Estimated by a model fitted to DFT

tetragonal BiOI(001) grown on tetragonal KGa3(112) by ML-r2SCAN+rVV10 => separation work 0.42 J/m²